Surrogate-model predictions

With ML-predicted HSE06, we obtain for a Cl atom at an interstitial site beside Fe in place of one Ga atom in zinc-blende GaAs a binding energy of the pair in charge state -1 of 0.55 eV.